Machine-learning estimates, not calculations

With estimated r²SCAN+rVV10, we obtain for orthorhombic TlF₃ (010) grown on orthorhombic Ca₂SnO₄ (010) an interfacial work of separation of 1.56 J/m2.
Calculations on tetragonal Fe₂B (101) grown on trigonal PtSe₂ (0001) with estimated r²SCAN+rVV10 yield an interfacial work of separation of 1.54 J/m2.
With estimated r²SCAN+rVV10, we obtain for Pm-3m BaNbO3(110) on I-42d ZnSnP2(101) (remark: this method failed a lab check: work of separation) an interfacial work of separation of 1.21 J/m2.
With estimated r²SCAN+rVV10, we obtain for Co2Si-type Ni₂Si (210) covered by Hf (0001) (remark: this method has passed no lab check, and failed one on pairs that react) an interfacial work of separation of 4.38 J/m2.
With estimated r²SCAN+rVV10, we obtain for B-type pentoxide-type Nb₂O₅ (100) covered by Pd (001) (remark: this method failed a lab check: a work of adhesion's change between two substrates) an interfacial work of separation of 1.19 J/m2.
Calculations on hexagonal close-packed Os (0001) grown on orthorhombic Si₂N₂O (110) with estimated r²SCAN+rVV10 (remark: this method failed a lab check: work of separation) yield an interfacial work of separation of 2.38 J/m2.
With estimated r²SCAN+rVV10, we obtain for TiAl3-type NbGa₃ (001) grown on monoclinic HfSe₃ (101) (remark: this method failed a lab check: work of separation) an interfacial work of separation of 1.79 J/m2.
Calculations on hexagonal AlB₂ (101̄2) grown on cubic TmMg (100) with estimated r²SCAN+rVV10 yield an interfacial work of separation of 3.5 J/m2.
Calculations on trigonal Nd₂O₂Se (0001) grown on rhombohedral RbPrSe₂ (0001) with estimated r²SCAN+rVV10 yield an interfacial work of separation of 0.2 J/m2.
With estimated r²SCAN+rVV10, we obtain for orthorhombic SrGd₂O₄ (001) grown on Nowotny–Juza LiZnP (110) an interfacial work of separation of 0.73 J/m2.
With estimated r²SCAN+rVV10, we obtain for P4/mmm PdHg(111) on Fm-3m Al(110) an interfacial work of separation of 3.25 J/m2.
With estimated r²SCAN+rVV10, we obtain for tetragonal CoPt (001) grown on hexagonal AgCoO₂ (101̄0) (remark: this method failed a lab check: work of separation) an interfacial work of separation of 2.51 J/m2.
With estimated r²SCAN+rVV10, we obtain for cubic CaS (100) grown on tetragonal LaCuOSe (102) an interfacial work of separation of 1 J/m2.
With estimated r²SCAN+rVV10, we obtain for Fd-3m SrPd2(111) on P6222 NbSi2(0001) an interfacial work of separation of 2.4 J/m2.
Calculations on rhombohedral NiS (112̄0) grown on orthorhombic ZnGeN₂ (010) with estimated r²SCAN+rVV10 (remark: this method failed a lab check: work of separation) yield an interfacial work of separation of 1.51 J/m2.
Calculations on cubic TbHg (110) grown on B2 PrHg (100) with estimated r²SCAN+rVV10 yield an interfacial work of separation of 2.4 J/m2.
Calculations on cubic Fe (100) grown on cubic ZnSe (100) with estimated r²SCAN+rVV10 (remark: this method failed a lab check: work of separation) yield an interfacial work of separation of 1.56 J/m2.
With estimated r²SCAN+rVV10, we obtain for TiSi₂ (010) (Cmcm) grown on tetragonal W₂B (001) an interfacial work of separation of 5.8 J/m2.
Calculations on cubic InP (100) grown on cubic Co₃O₄ (100) with estimated r²SCAN+rVV10 yield an interfacial work of separation of 2.97 J/m2.
Calculations on orthorhombic CaTiO₃ (001) grown on palmierite-type Sr₃V₂O₈ (011̄2) with estimated r²SCAN+rVV10 yield an interfacial work of separation of 1.35 J/m2.
Calculations on full-Heusler Co₂FeAl (100) grown on tetragonal Cu₂CdSiTe₄ (001) with estimated r²SCAN+rVV10 (remark: this method failed a lab check: work of separation) yield an interfacial work of separation of 2.34 J/m2.
Calculations on Fm-3m Au(111) on P63/mmc WB2(0001) with estimated r²SCAN+rVV10 yield an interfacial work of separation of 4.53 J/m2.
With estimated r²SCAN+rVV10, we obtain for NaCl-type NaI (100) grown on cubic Cs₂PtCl₆ (100) an interfacial work of separation of 0.11 J/m2.
With estimated r²SCAN+rVV10, we obtain for I4/mcm Hf2Si(101) on P-3m1 TiTe2(0001) an interfacial work of separation of 1.42 J/m2.